ML-r2SCAN meta-GGA predicts that a (131)-oriented Ti2Si surface (space group Fddd, No. 70) has a surface energy of 2.28 J/m².
ML-r2SCAN meta-GGA predicts that a (111)-oriented KSr3Ta4O12 surface (space group P4/mmm, No. 123) has a surface energy of 1.36 J/m².
ML-r2SCAN meta-GGA predicts that a (010)-oriented NaScMo2O8 surface (space group P2/c, No. 13) has a surface energy of 0.38 J/m².
ML-r2SCAN meta-GGA gives the (100) surface of Mn2Co4B3 (space group Pmma) a surface energy of 2.73 J/m².
ML-r2SCAN meta-GGA gives a (112)-oriented Cu2NiInS4 surface (space group I-42m, No. 121) a surface energy of 0.59 J/m².
ML-r2SCAN+rVV10 gives a (11-20)-oriented La6MnBi2 surface (space group P-62m, No. 189) a surface energy of 0.90 J/m².
ML-r2SCAN+rVV10 predicts that a (041)-oriented CaYAgTeSe2 surface (space group Cmcm, No. 63) has a surface energy of 0.56 J/m².
ML-r2SCAN+rVV10 predicts that a (100)-oriented K2Rb3NaLi4Ag2Te6 surface (space group C2, No. 5) has a surface energy of 0.39 J/m².